These calculated values have been blurred a little, so none is exact

When the complex formed by a substitutional phosphorus impurity at the silicon site and a substitutional phosphorus impurity at the silicon site (P<sub>Si</sub>–P<sub>Si</sub>) in beta-silicon nitride (P6<sub>3</sub>/m, hexagonal) is calculated with approximate HSE06 hybrid DFT, the (2+/0) transition level above the valence band is 3.29 eV.
When the complex formed by a substitutional magnesium impurity at the hafnium site and a substitutional magnesium impurity at the hafnium site (Mg<sub>Hf</sub>–Mg<sub>Hf</sub>) in ferroelectric orthorhombic hafnia is calculated with approximate HSE06 hybrid DFT (remark: the host may rearrange around Mg_Hf–Mg_Hf(0); the host may rearrange around Mg_Hf(0)), the pairing energy (neutral pair from neutral constituents, energy cost of separating the pair) is 1.76 eV.
We ran approximate r2SCAN meta-GGA on Pd migration by the interstitial mechanism in Y2O3 (Ia-3) (bixbyite, charge 0) and found that its 3D migration barrier is 0.28 eV.
When the complex formed by sulfur on a lattice site and interstitial nickel (S<sub>Si</sub>–Ni<sub>i</sub>) in diamond cubic silicon (Fd-3m, cubic) is calculated with approximate HSE06 hybrid DFT, the (2+/+) double donor level above the valence band is 1.21 eV.
We ran approximate HSE06 hybrid DFT on Pd migration by the interstitial mechanism in Ga2O3 (C2/m) (β-phase, charge 0) and found that its [0 1 0] migration barrier is 0.12 eV.
We ran approximate HSE06 hybrid DFT on Al on C's site next to a vacancy of C in C (Fd-3m) and found that its (−/2−) double acceptor level above the valence band is 2.82 eV.
When a tellurium–zinc divacancy (V<sub>Te</sub>–V<sub>Zn</sub>) in zincblende zinc telluride is calculated with approximate HSE06 hybrid DFT (remark: v_Te can rearrange into a lower defect), the pairing energy (E<sub>F</sub> at midgap, energy cost of separating the pair) is 1.56 eV.
When vacancy-assisted diffusion of substitutional magnesium on titanium sites in anatase titania (q=-6) is calculated with approximate r2SCAN meta-GGA (remark: The guest and the vacancy have formal charges of one sign, so they may repel, and be kept together only by the definition), the [0 1 0] migration barrier is 2.05 eV.
We ran approximate HSE06 hybrid DFT on migration of the gold interstitial in hexagonal lanthana (q=-1) (remark: In r2SCAN a form with the displaced host atom further from the guest, or the host further rearranged, lies up to 0.2 eV below the lowest compact form) and found that its 2D migration barrier in the (0 0 1) plane is 0.64 eV.
We ran approximate HSE06 hybrid DFT on B on Si's site next to B on Si's site in 4H-SiC (P63mc) and found that its pairing energy (neutral pair from neutral constituents, energy cost of separating the pair) is 1.14 eV.
We ran approximate HSE06 hybrid DFT on the complex formed by a substitutional oxygen impurity at the sulfur site and a substitutional rhenium impurity at the molybdenum site (O<sub>S</sub>–Re<sub>Mo</sub>) in 2H-molybdenum disulphide (remark: the donor level of Re_Mo is probably too deep) and found that its pairing energy (O<sub>S</sub><sup>0</sup> + Re<sub>Mo</sub><sup>+</sup> → (O<sub>S</sub>–Re<sub>Mo</sub>)<sup>+</sup>, energy cost of separating the pair) is -0.03 eV.
When S on O's site next to Sn on Si's site in alpha-quartz SiO2 (P3221) is calculated with approximate HSE06 hybrid DFT (remark: the host may rearrange around S_O–Sn_Si(-1)), the pairing energy (S<sub>O</sub><sup>0</sup> + Sn<sub>Si</sub><sup>-</sup> → (S<sub>O</sub>–Sn<sub>Si</sub>)<sup>-</sup>, energy cost of separating the pair) is 1.1 eV.